Machine-learning estimates, not calculations

{"compound": "Fm-3m Co2FeAl(111) on Pnnm OsP2(010)", "method": "ML-estimated r²SCAN+rVV10", "remark": "this method failed a lab check: work of separation", "work of separation [J/m²]": 3.5}
{"compound": "β-Co(100) deposited on cubic K2SnCl6(100)", "method": "ML-estimated r²SCAN+rVV10", "remark": "this method failed a lab check: work of separation", "work of separation [J/m²]": 0.4}
{"compound": "trigonal Ac2O3(0001) deposited on monoclinic HfZrO4(001) [ferroelectric hafnia (100)]", "method": "ML-estimated r²SCAN+rVV10", "work of separation [J/m²]": 2}
{"compound": "R-3m GaGeTe(0001) on Pnma SrCaSn(100)", "method": "ML-estimated r²SCAN+rVV10", "work of separation [J/m²]": 0.5}
{"compound": "TiO2(110) [P4_2/mnm] deposited on orthorhombic Si2N2O(110)", "method": "ML-estimated r²SCAN+rVV10", "work of separation [J/m²]": 1.4}
{"compound": "P63/mmc CrSb(10-10) on P4/mmm PdHg(111)", "method": "ML-estimated r²SCAN+rVV10", "work of separation [J/m²]": 1.9}
{"compound": "hexagonal PtSn(10-10) deposited on tetragonal ZnGeP2(100)", "method": "ML-estimated r²SCAN+rVV10", "remark": "this method failed a lab check: work of separation", "work of separation [J/m²]": 1.5}
{"compound": "orthorhombic SrSn(111) deposited on rutile-type IrO2(100)", "method": "ML-estimated r²SCAN+rVV10", "work of separation [J/m²]": 2.6}